Properties predicted by machine learning for known or invented materials.

## a-Si-Na-O (cation ratio Si:Na = 79:21)
ML-r2SCAN with HSE06's shift results
remark: a learned potential made the glass; this method failed a lab check
estimated optical band gap (Tauc): 6.58 eV

## amorphous Si63La26Fe11 oxynitride with 39% N
ML-r2SCAN with HSE06's shift results
remark: a learned potential made the glass; this method failed a lab check
estimated optical band gap (Tauc): 4.11 eV

## a-Li-Si-Mg-Zr-O (cation ratio Li:Si:Mg:Zr = 71:15:10:4)
ML-r2SCAN with HSE06's shift results
remark: a learned potential made the glass; this method failed a lab check
estimated optical band gap (Tauc): 5.47 eV

## a-Si-Ti-B-O (cation ratio Si:Ti:B = 64:21:15)
ML-r2SCAN with HSE06's shift results
remark: a learned potential made the glass; this method failed a lab check
estimated optical band gap (Tauc): 4.96 eV

## a-Se-Si-P (21 at.% Si and 8 at.% P, balance Se)
ML-r2SCAN with HSE06's shift results
remark: a learned potential made the glass; this method failed a lab check
estimated optical band gap (Tauc): 2.00 eV

## a-Sb-Se-Ge (30 at.% Se and 26 at.% Ge, balance Sb)
ML-r2SCAN with HSE06's shift results
remark: a learned potential made the glass; this method failed a lab check
estimated optical band gap (Tauc): 0.34 eV

## amorphous Ta81Bi19 oxide
ML-r2SCAN with HSE06's shift results
remark: a learned potential made the glass; this method failed a lab check
estimated optical band gap (Tauc): 4.41 eV

## a-Ta-Te-Si-O (cation ratio Ta:Te:Si = 77:15:8)
ML-r2SCAN with HSE06's shift results
remark: a learned potential made the glass; this method failed a lab check
estimated optical band gap (Tauc): 4.47 eV